Estimates, from a fitted model

# ML-estimated bandgap [eV]; ML-estimated Debye temperature θ_D [kelvin]
Ba₃Ho₁.₉₄Bi₀.₀₆P₄S₁₆, 3.16 240
In₀.₂₉Ga₁.₇₁HgS₄, 2.79 240
DyAgTe2, 1.17 180
H4 K2 O2 S2 Zn1, 4.39 270
InP₀.₉₆Sb₀.₀₄ (F4̄3m), 1.26 300
Bi₂S₀.₀₃O₂.₉₇, 2.90 230
ZrPb2O4, 2.93 250
In2 Pb1 Se6 Si1, 1.79 180
TlScSb2Te7, 0.34 150
Ga2PtS4, 1.78 240
Ag1 Hg1 O3 Sb1, 2.29 170
Rb10La3I18Cl, 4.11 110
B1 Lu3 O3 S3, 2.73 300
As₀.₁₅P₀.₈₅, 0.20 290
Zn₀.₅₂Cd₀.₄₈Te, 1.84 190
Cl3H2O9Rb, 7.87 230